Estimates, from a fitted model

For each compound: ML-estimated smallest direct gap [electron-volts]; ML-estimated E_g [eV]; ML-estimated energy of formation [eV per atom]; ML-estimated Debye temperature Θ_D [K]; ML-estimated shear modulus [GPa]
GaAs0.81P0.19: 1.78, 1.7, -0.44, 355, 48.0
Ho2ZrSe2S3: 1.53, 1.2, -2.03, 270, 38.4
CrCuN2O8: 2.50, 2.4, -0.69, 301, 14.4
MgGaBiO4: 3.91, 3.0, -2.10, 383, 49.2
K2SnGeBr6: 2.62, 2.4, -1.24, 137, 6.2
Mg2Ca2Si2S: 1.10, 1.0, -0.83, 448, 39.1
KSrAsS4: 3.07, 2.9, -1.17, 219, 11.5
Ag2GeS2.94Te0.06: 1.95, 1.9, -0.30, 207, 14.8
Cs3Dy2Br9: 5.02, 5.1, -2.22, 129, 7.7
MgSe3: 1.92, 1.6, -0.70, 229, 19.6
Y0.01La0.99CoO2.992: 1.52, 0.45, -2.58, 418, 72
Cs3Tb2Cl9 (Pnma, #62): 6.51, 6.5, -2.57, 165, 8.8
(CH3NH3)3Bi2Cl9: 3.91, 3.0, -0.53, 210, 7.1
BiBr5K2: 3.22, 2.6, -1.36, 135, 7.0
Sr2NbBiO6: 3.34, 2.9, -2.68, 356, 51
Cu0.55Ag0.45In5S8: 1.72, 1.5, -0.69, 250, 22.8